Estimated by a model fitted to DFT

According to estimated HSE06 hybrid DFT, Sc on Mg's site next to Sn on Mg's site in MgO (Fm-3m) (remark: shallow levels aren't counted) has an ε(+/0) − E_v of 5.88 eV.
At the surrogate HSE06 hybrid DFT level, As on N's site next to Zr on Al's site in wurtzite AlN (P63mc) shows an E_bind for As_N (q = +2) + Zr_Al (q = +1) ⇌ (As_N-Zr_Al) (q = +3) (energy released on pairing) of -0.68 eV.
At the ML-HSE06 hybrid DFT level, O_S–Mg_W in 2H-tungsten disulphide (remark: shallow levels aren't counted) shows an ε(2-/3-) − E_v of 1.14 eV.
At the surrogate HSE06 hybrid DFT level, Na_Al–Mg_Al in alpha-aluminium oxide shows an E_bind for Mg_Al (q = 0) + Na_Al (q = +1) ⇌ (Mg_Al-Na_Al) (q = +1) (energy released on pairing) of 0.93 eV.
According to ML-r2SCAN meta-GGA, H migration by the interstitial mechanism in WSe2 (P63/mmc) (bulk 2H, charge -1) has a migration barrier of 0.87 eV.
At the ML-estimated r2SCAN meta-GGA level, I migration by the vacancy mechanism in ZnO (P63mc) (wurtzite, on O's site, paired with a vacancy of O, charge +3) shows a migration barrier of 1.88 eV.
At the surrogate HSE06 hybrid DFT level, Y_Si–Ga_Si in beta-silicon nitride (P6_3/m) (remark: shallow levels aren't counted) shows an ε(0/-) − E_v of 0.84 eV.
According to ML-predicted HSE06 hybrid DFT, Hf on Zn's site next to P on Se's site in zinc-blende ZnSe (F-43m) (remark: shallow levels aren't counted) has an ε(+/0) − E_v of 2.41 eV.